This document contains no calculations or measurements, only machine-learned estimates of what each named method would give. Some random noise has been added.

As for Nb at an interstitial site where ScGa3 meets Si(110) (remark: an idealized interface), the segregation energy (minimum dopant energy over interface sites minus its energy within the semiconductor) with surrogate r2SCAN comes out at -1.8 eV.
For reference, the surrogate HSE06 pair binding energy (neutral charge states, negative if unbound) for the nearest-neighbour configuration of W at a site normally held by Ge and one Mn atom in place of a host Ge atom in SiGe is 0.59 eV.
We consider one Cu atom in place of a host Ge atom in the first coordination shell of Cr substituting for Si in SiGe, ordered as zinc blende (the real alloy is random) (remark: all defects neutral), for which the surrogate HSE06 pair binding energy is about 0.7 eV.
The table lists the surrogate HSE06 neutral-pair binding energy (positive when the pair is more stable than its separate neutral parts) for Hf0.5Zr0.5O2 in hafnia's polar orthorhombic form, with Hf and Zr in alternate (001) planes with a single Fe atom replacing Zr sitting right next to the V_O defect as 4.0 eV.
The surrogate HSE06 neutral binding energy (referenced to the two isolated neutral defects, positive if pairing is favoured) for a vacancy left by a missing F atom next to a single Cu interstitial in fluorite CaF2 is about 1.2 eV.
In this work, the defect-defect binding energy for a pair of adjacent defects in C (Fd-3m) comprising the Ti_C substitutional defect and interstitial O (remark: all defects neutral) at the surrogate HSE06 level is 3.1 eV.
Within the surrogate HSE06 approximation, the pair binding energy (neutral charge states, negative if unbound) for the nearest-neighbour configuration of Re at a site normally held by Ge and Pt at a site normally held by Ge in SiGe takes the value 0.38 eV.
The impurity-modified work of separation that surrogate r2SCAN+rVV10 assigns to Ni(001) on O-ended PtCoO2(0001) (delafossite structure) with an amount of C equivalent to 0.62 ML between them (remark: this method has passed no lab check, and failed one on pairs that react) is 2.6 J/m².
Note that the surrogate HSE06 pair stabilization energy (energy saved by combining two neutral defects into a neutral complex) for interstitial C and the O_i defect in adjacent positions in the germanium lattice is 0.60 eV.
[surrogate r2SCAN] The segregation energy (energy change on moving the dopant from inside the semiconductor to its most stable interface site) for an interstitial Au atom located at the Si(110)/Pt boundary (remark: an idealized interface) is -2.6 eV.
Density functional theory with surrogate HSE06 puts the pair binding energy for the first-neighbour pair formed by interstitial Au and one F atom in place of a host O atom in HfSiO4 (I41/amd) (remark: all defects neutral) at 2.8 eV.
